Estimated by a model fitted to DFT

PdCoO₂(0001) with a Pt₂Ge(112̄1) overlayer; ML-r²SCAN+rVV10; W_sep 4.05 J/m²
Sc(0001)/Zr-terminated SrZrO₃(101); ML-r²SCAN+rVV10 (remark: this method failed a lab check: a work of adhesion's change between two substrates); W_sep 1.95 J/m²
Fddd TiGe2(111) on Pnnm NiSb2(010); ML-r²SCAN+rVV10; W_sep 1.49 J/m²
TiRu(110) with a Hf₅Si₃(101̄0) overlayer; ML-r²SCAN+rVV10; W_sep 4.89 J/m²
R-3c Al2O3(0001) on R-3m Cs2O(0001); ML-r²SCAN+rVV10; W_sep 1.23 J/m²
PtGe₂(110) with a NbGe₂(101̄0) overlayer; ML-r²SCAN+rVV10; W_sep 2.28 J/m²
cubic SrZrO₃(110) with a Zr₃Te(110) overlayer; ML-r²SCAN+rVV10 (remark: this method failed a lab check: work of separation); W_sep 2.15 J/m²
RuGa₂(001) with an Ir(111) overlayer; ML-r²SCAN+rVV10 (remark: this method failed a lab check: work of separation); W_sep 4.76 J/m²
Mg(0001)/ScB₂(101̄1); ML-r²SCAN+rVV10 (remark: this method has passed no lab check, and failed one on pairs that react); W_sep 1.77 J/m²
BiGaO₃(001) with an YbSi₂(101̄1) overlayer; ML-r²SCAN+rVV10 (remark: this method failed a lab check: work of separation); W_sep 1.14 J/m²
Sn(100)/LaAlO₃(112̄0); ML-r²SCAN+rVV10 (remark: this method failed a lab check: a work of adhesion's change between two substrates); W_sep 0.67 J/m²
Im-3m Cr(100) on Im-3m W(110); ML-r²SCAN+rVV10; W_sep 3.97 J/m²